Na2BrCl (space group R-3m), temp. 300 K by ML-r2SCAN meta-GGA -> lattice thermal diffusivity αL 1.2 mm²/s